Estimated by a model fitted to DFT

Task: estimate the surrogate r2SCAN+rVV10 result for Nb3Pt (111)/Ho (0001).
Answer: ideal work of separation 3.78 J/m²

Q: What does surrogate r2SCAN+rVV10 give for Fm-3m Ni(100) on Pm-3m NbIr3(100)?
A: The ideal work of separation is 5.35 J/m².